ML estimates.

crystal & symmetry & system & method & remark & result \\
\hline
B$_{5}$As$_{2}$O$_{10}$Cl & C2/m & - & ML-r2SCAN & - & shear modulus 17.5 GPa \\
Ta2In3SbO12 & Cm & - & ML-HSE06 & - & electronic permittivity 4.21 \\
PtGe$_{2}$O$_{6}$ & Pbcn & (310) surface plane & ML-r2SCAN & - & ionization potential 7.19 eV \\
Ba$_{4}$Sb$_{2}$O$_{9}$ & P2$_{1}$/c & - & ML-r2SCAN & - & mean electron mass 0.47 electron masses \\
CsLa$_{2}$AgS$_{4}$ & Cmcm & - & ML-r²SCAN+rVV10 & - & energy of formation -1.94 eV per atom \\
Zr$_{2}$ScAl$_{3}$N$_{6}$ & P$\bar{1}$ & (01$\bar{1}$) surface plane & ML-r²SCAN+rVV10 & - & work function 2.55 eV \\
YHfCoCuSn$_{2}$ & Amm2 & - & ML-r2SCAN & - & energy of formation -0.43 eV per atom \\
Fm-3m NdTe(100) on P-43m Cu3VS4(110) & - & - & ML-r²SCAN+rVV10 & this method failed a lab check & work of separation 1.04 J/m² \\
ZrFeBiSb & Cm & (010) surface plane & ML-r2SCAN & - & work function 4.25 eV \\
NaO$_{3}$ & Pnma & - & ML-HSE06 & - & estimated band gap 2.78 eV \\
1L MoSi$_{2}$N$_{4}$/RhTe$_{2}$ interface & - & - & ML-r²SCAN+rVV10 with HSE06 band edges & this method failed a lab check & electron barrier 1.43 eV \\
Fm$\bar{3}$m Pt(100)/F$\bar{4}$3m AlSb(111)B, fit 2 & - & - & ML-r²SCAN+rVV10 with HSE06 band edges & this method failed a lab check & electron barrier 1.17 eV \\
Be-doped Al at 800 K & - & - & ML-r2SCAN & - & free energy of segregation to grain boundaries -0.37 eV \\
NbW3 & Cmme & Nb and W on each other's sites, charge: 0 & ML-r2SCAN & - & energy to exchange two nearby atoms -0.01 eV \\
NaScSe$_{2}$ & Fd$\bar{3}$m & (100) surface plane & ML-r²SCAN+rVV10 & - & ionization potential 5.30 eV \\
Ru3Pb7 & Im-3m & (211) surface & ML-r2SCAN & - & adsorption energy of CO by r2SCAN -2.17 eV \\
Y$_{3}$FeGaS$_{7}$ & P6$_{3}$ & - & ML-HSE06 & - & estimated band gap 2.45 eV \\
Al$_{3}$Sc(111) in contact with ZnTiO$_{3}$(0001) (ilmenite type) & - & - & ML-r²SCAN+rVV10 with HSE06 band edges & - & electron barrier 1.04 eV \\
Li$_{2}$S·5H$_{2}$O & Cmcm & - & ML-r²SCAN and r²SCAN+rVV10 & - & electronic permittivity 2.57 \\
NiSr$_{3}$Cu$_{5}$Ag & P2$_{1}$/m & - & ML-r2SCAN & - & estimated band gap 0.00 eV \\
ZnGa$_{11}$ & P6/mmm & - & ML-r2SCAN & - & shear modulus 9.8 GPa \\
Ba$_{2}$PdGe & R3m & - & ML-r²SCAN+rVV10 & - & bulk modulus 18.4 GPa \\
C$_{13}$H$_{12}$N$_{2}$O$_{4}$S$_{2}$ & P$\bar{1}$ & diffusion of interstitial H, ion charge: 2, path: the easiest & ML-r²SCAN on a learned potential's paths & - & migration barrier 0.56 eV \\
1L PdSe$_{2}$/NiSi$_{2}$(111) interface & - & - & ML-r²SCAN+rVV10 & - & unrelaxed work of separation 1.84 J/m² \\
KAg$_{3}$H$_{3}$Po$_{3}$ bilayer & - & - & ML-r²SCAN+rVV10 & this method failed a lab check & work of separation 0.343 J/m² \\
C$_{16}$H$_{26}$Cl$_{2}$N$_{2}$O$_{16}$ & P$\bar{1}$ & - & ML-r²SCAN+U+rVV10 & without LO-TO splitting & top optical phonon 3527 cm⁻¹ \\
MoH4WN4 & P63/mmc & - & an ML model of an optimally tuned hybrid with spin-orbit coupling & - & estimated band gap 2.26 eV \\
Na$_{2}$PbRh$_{2}$O$_{6}$ & C2/m & (001) surface plane & ML-r2SCAN & - & ionization potential 1.93 eV \\
K$_{4}$Ti$_{2}$ZnAs$_{4}$ & P$\bar{4}$2m & (001) surface plane & ML-r2SCAN & - & surface energy 0.15 J/m² \\
LaHC$_{2}$N$_{4}$ & P$\bar{3}$ & - & ML-r2SCAN & - & bulk modulus 59 GPa \\
1L MoSi$_{2}$N$_{4}$/ZrN(100) interface & - & - & ML-r²SCAN+rVV10 & - & unrelaxed work of separation 0.74 J/m² \\
TbSF & P4/nmm & F vacancy & ML-HSE06 & further charges may be stable; 4f levels left out & transition level above valence band (+1/0) 2.15 eV \\